orthorhombic AgPS (#62), F_S | ML-DD-RSH-CAM (remark: further charges may be stable) | transition level above valence band (+1/0) 0.5 eV
tetragonal O₆Sc₂W (#136), Ba_O | ML-DFT-HSE06 (remark: further charges may be stable) | transition level above valence band (+1/0) 3.3 eV
KGe2B3 (P21/c), P on B's site | ML-DFT-HSE06 (remark: further charges may be stable) | transition level above valence band (+1/0) 0.9 eV
NASICON-type caesium zirconium phosphate, P_Zr | ML-DD-RSH-CAM (remark: further charges may be stable) | transition level above valence band (+1/0) 4.7 eV